Mg2BaAg2GeTe2 (space group R-3m) was studied in ML-r2SCAN+rVV10, where its predicted electronic band gap equals 0.06 eV.

Within ML-r2SCAN+rVV10, monolayer PdS2 on TiS2 is found to have an unrelaxed work of separation W_sep of 0.27 J/m^2.

Within ML-r2SCAN+rVV10 with HSE06 band edges, Ce on the S site in CeTlP2S7 (space group P21/c) (remark: further charges may be stable) is found to have a (0/−1) acceptor level above the valence band of 2.21 eV.

A single hafnium impurity atom in bcc wolfram was studied in ML-r²SCAN, where its solution energy referenced to the solute's elemental chemical potential equals -0.17 eV.

Within ML-r²SCAN, the SiO2/Be3Nb interface (remark: a learned potential made the glass; this method failed a lab check) is found to have a Φm,eff of 3.91 eV.

Within ML-r2SCAN+D3, amorphous Ge16Sb23Se61 (remark: a learned potential made the glass) is found to have an energy of formation (E_form) of -0.18 eV/atom.

Mg3Zn8SnTe12 (space group P1) was studied in ML-DD-RSH-CAM with spin-orbit coupling, where its predicted electronic band gap equals 1.60 eV.

the junction between NaxAg1−xTaO3 (x = 0.5) and PbTiO3, (001) orientation, at the in-plane lattice constant of NaNbO3 was studied in an ML model of a dielectric-dependent hybrid with spin–orbit coupling (remark: this method failed a lab check), where its conduction band offset ΔEc (positive if lower in Na0.5Ag0.5TaO3) equals -0.42 eV.

Fm-3m Al(110) on Fd-3m PrMg2(111) was studied in ML-r2SCAN+rVV10 (remark: this method failed a lab check), where its work of separation (WoS) equals 2.16 J/m^2.

A neutral Ge vacancy in SrGe7P11Au9 (space group Pnma) (Ge-rich) was studied in ML-r²SCAN, where its formation energy equals 1.53 eV.

a-SiO2/(Ga,La)Ox/a-HfO2 (Ga:La = 50:50 in the interlayer) was studied in ML-r²SCAN (remark: a learned potential made the glass; this method failed a lab check; the HfO2 is largely crystalline), where its Vth change equals -0.357 V.

The vanadium–silicon anti-site defect pair in VSi (space group P213) (charge: 0) was studied in ML-r²SCAN, where its formation energy of a pair of neighbouring anti-site defects equals 2.97 eV.

Nb-Ba-O glass (cation ratio Nb:Ba = 64:36) was studied in ML-r2SCAN+rVV10 (remark: a learned potential made the glass), where its tensile modulus equals 51.5 GPa.

Nb3GeB (space group Cmcm) was studied in ML-r²SCAN, where its intraband plasma frequency equals 2.99 eV.

HgTa2Ca3Rb6O12 (space group P-1) was studied in ML-r2SCAN+rVV10, where its predicted electronic band gap equals 2.74 eV.

V2FeCaNa2O8 (space group C2/m) was studied in ML-r2SCAN+U, where its electron effective mass m* equals 3.2 m0.